Surrogate-model predictions

hafnon, HfSiO4, silicon atom occupying a hafnium site beside bromine on the oxygen site; surrogate HSE06 (remark: shallow levels aren't counted); ε(+2/+1) − E_V 0.44 eV